## O6 Sn1 Zr2 (P-31m, #162)
ML-r2SCAN shifted to the HSE06 gap results
birefringence (λ = 589 nm): 0.113